Properties predicted by machine learning.

At the ML-DFT-r2SCAN level, WNi12Al3 (space group P4/mmm) shows an elastic constant (C12) of 171 GPa.

At the ML-DFT-r2SCAN level, Be2Pd4Pt4W7 (space group P4/mmm) shows a transverse sound speed of 2.6 km/s.

At the ML-DFT-r2SCAN level, ZrTaTiGa (space group P4mm) shows an interband ε2 (3 eV) of 17.

At the ML-DFT-r2SCAN level, Ti3Mo2V (space group Cmmm) shows a mean interband ε2 from 800 to 2500 nm of 51.

According to ML-r2SCAN+rVV10 shifted to the HSE06 gap, RbIn3As2Se2 (space group R32) has an efficiency of an ideal solar cell 0.5 μm thick by direct absorption of 29 %.

At the ML-vdW-DF-cx level, Ba3Sc2Te2S4 (space group R-3m) shows a density of 4.6 g/cm³.

At the ML-DD-RSH-CAM level, Mg on Y's site in SrY2Si3O10 (space group P-1) (remark: further charges may be stable) shows a transition level below conduction band (+1/0) of 6.7 eV.

At the ML-DFT-r2SCAN level, Ti3U(PO4)6 (space group P1) (at 300 K) shows a median speed (heat carriers) of 2.3 km/s.